{"formula": "SrSi2O5", "sg": "Cmcm", "case": "(110) surface", "xc": "ML-r²SCAN", "E_vac − E_VBM [eV]": 6.2}